# Properties predicted by machine learning for known or invented materials

ML-r²SCAN with HSE06's shift gives amorphous As0.18Te0.3Se0.07S0.45 (remark: a learned potential made the glass; this method failed a lab check) an estimated Tauc gap of 1.03 eV. ML-r²SCAN with HSE06's shift predicts that melt-quenched amorphous Al0.84Lu0.11Si0.05Ox (remark: a learned potential made the glass; this method failed a lab check) has an estimated Tauc gap of 5.73 eV. ML-r²SCAN with HSE06's shift gives amorphous Ti57Hf22Bi17Si4 oxide (remark: a learned potential made the glass; this method failed a lab check) an estimated Tauc gap of 3.92 eV. ML-r²SCAN with HSE06's shift gives amorphous Si42In40W12Ga6 oxide (remark: a learned potential made the glass; this method failed a lab check) an estimated Tauc gap of 4.15 eV. ML-r²SCAN with HSE06's shift predicts that amorphous Ge18Se46S36 (remark: a learned potential made the glass; this method failed a lab check) has an estimated Tauc gap of 1.95 eV. ML-r²SCAN with HSE06's shift gives amorphous Nb0.72Al0.28O2.22 (remark: a learned potential made the glass; this method failed a lab check) an estimated Tauc gap of 4.27 eV. ML-r²SCAN with HSE06's shift predicts that amorphous W0.24As0.44Te0.22S0.1 (remark: a learned potential made the glass; this method failed a lab check) has an estimated Tauc gap of 1.28 eV. ML-r²SCAN with HSE06's shift predicts that amorphous Hf37Ge35Si28 oxide (remark: a learned potential made the glass; this method failed a lab check) has an estimated Tauc gap of 5.49 eV. ML-r²SCAN with HSE06's shift gives amorphous W0.3Ti0.27In0.23Al0.2O2.085 (remark: a learned potential made the glass; this method failed a lab check) an estimated Tauc gap of 4.10 eV. ML-r²SCAN with HSE06's shift predicts that amorphous Ga0.48La0.42Si0.1O1.55 (remark: a learned potential made the glass; this method failed a lab check) has an estimated Tauc gap of 4.87 eV. ML-r²SCAN with HSE06's shift gives amorphous P5Y48Se47 (remark: a learned potential made the glass; this method failed a lab check) an estimated Tauc gap of 2.59 eV. ML-r²SCAN with HSE06's shift predicts that amorphous Sn0.22Ge0.4Te0.21Se0.17 (remark: a learned potential made the glass; this method failed a lab check) has an estimated Tauc gap of 0.38 eV. ML-r²SCAN with HSE06's shift predicts that amorphous Co84Al10P6 oxide (remark: a learned potential made the glass; this method failed a lab check) has an estimated Tauc gap of 3.79 eV. ML-r²SCAN with HSE06's shift gives amorphous Si0.39Nb0.38Al0.23O2.075 (remark: a learned potential made the glass; this method failed a lab check) an estimated Tauc gap of 4.56 eV. ML-r²SCAN with HSE06's shift predicts that amorphous SiZrOxNy (Si:Zr = 95:5, O:N = 57:43) (remark: a learned potential made the glass; this method failed a lab check) has an estimated Tauc gap of 4.16 eV. ML-r²SCAN with HSE06's shift gives amorphous Si29Sn6Te65 (remark: a learned potential made the glass; this method failed a lab check) an estimated Tauc gap of 1.01 eV. ML-r²SCAN with HSE06's shift gives amorphous Pb14Te73S13 (remark: a learned potential made the glass; this method failed a lab check) an estimated Tauc gap of 0.55 eV. ML-r²SCAN with HSE06's shift predicts that amorphous Al0.44Mg0.3Ta0.26O1.61 (remark: a learned potential made the glass; this method failed a lab check) has an estimated Tauc gap of 5.17 eV. ML-r²SCAN with HSE06's shift gives amorphous Ge40Ga18Se42 (remark: a learned potential made the glass; this method failed a lab check) an estimated Tauc gap of 0.77 eV. ML-r²SCAN with HSE06's shift gives amorphous AlSiOxNy (Al:Si = 61:39, O:N = 42:58) (remark: a learned potential made the glass; this method failed a lab check) an estimated Tauc gap of 4.70 eV. ML-r²SCAN with HSE06's shift predicts that amorphous Nb0.65La0.16As0.19 (remark: a learned potential made the glass; this method failed a lab check) has an estimated Tauc gap of 2.69 eV. ML-r²SCAN with HSE06's shift gives amorphous Al0.07P0.27Se0.66 (remark: a learned potential made the glass; this method failed a lab check) an estimated Tauc gap of 1.80 eV. ML-r²SCAN with HSE06's shift predicts that amorphous Al0.54Na0.22P0.15Ge0.09O1.475 (remark: a learned potential made the glass; this method failed a lab check) has an estimated Tauc gap of 5.40 eV. ML-r²SCAN with HSE06's shift gives amorphous BaNbOxNy (Ba:Nb = 86:14, O:N = 82:18) (remark: a learned potential made the glass; this method failed a lab check) an estimated Tauc gap of 3.04 eV. ML-r²SCAN with HSE06's shift gives amorphous Sb45Si13Te42 (remark: a learned potential made the glass; this method failed a lab check) an estimated Tauc gap of 0.55 eV. ML-r²SCAN with HSE06's shift gives amorphous Zr43Al36Lu21 oxide (remark: a learned potential made the glass; this method failed a lab check) an estimated Tauc gap of 5.37 eV. ML-r²SCAN with HSE06's shift gives amorphous Nb0.64Si0.26Zr0.1O2.32 (remark: a learned potential made the glass; this method failed a lab check) an estimated Tauc gap of 4.35 eV. ML-r²SCAN with HSE06's shift predicts that amorphous Ge0.41B0.17Se0.42 (remark: a learned potential made the glass; this method failed a lab check) has an estimated Tauc gap of 0.97 eV. ML-r²SCAN with HSE06's shift predicts that amorphous Y0.19As0.09Te0.72 (remark: a learned potential made the glass; this method failed a lab check) has an estimated Tauc gap of 0.91 eV. ML-r²SCAN with HSE06's shift gives amorphous Nb0.45Ge0.04As0.24Se0.27 (remark: a learned potential made the glass; this method failed a lab check) an estimated Tauc gap of 2.15 eV. ML-r²SCAN with HSE06's shift predicts that amorphous Zr78Al22 oxynitride with 44% N (remark: a learned potential made the glass; this method failed a lab check) has an estimated Tauc gap of 3.23 eV. ML-r²SCAN with HSE06's shift gives amorphous Ba0.29Si0.28Ti0.26Al0.17O1.625 (remark: a learned potential made the glass; this method failed a lab check) an estimated Tauc gap of 4.74 eV.